# Neural-network predictions for materials that may not exist (not simulated directly)

When the Pt (111)/YF3 (101) interface is calculated with ML-r2SCAN+rVV10 (remark: this method failed a lab check), the work of separation is 0.55 J/m².
We ran an ML model of a learned potential on amorphous Ta34Te32Y23Ti11 oxynitride with 31% N and found that its density is 5.94 g/cm³.